Q: What does an ML model of the study of a defect (r²SCAN, against HSE06's band edges) give for the H interstitial (H(i)) in Mg2Ti3O8 [P6_3mc] (remark: further charges may be stable)?
A: The ΔE_f of the defect at midgap under optimal growth conditions for its formation is -0.69 eV.

Q: What does ML-DFT-r2SCAN give for a neutral vacant P site (Va(P)) in La2Rh4Ge3P [P-4m2] (P-rich)?
A: The formation enthalpy is 2.27 eV.

Task: estimate the ML-r²SCAN+rVV10 result for the TiN(001)/B2O3(01−11) (trigonal boria type) interface (remark: this method failed a lab check).
Answer: W_sep 0.40 J m⁻²

Task: estimate the ML-r²SCAN+rVV10 result for the Hf(0001)/Al-terminated V2AlC(0001) (211 MAX type) interface (remark: this method failed a lab check).
Answer: W_sep 3.77 J m⁻²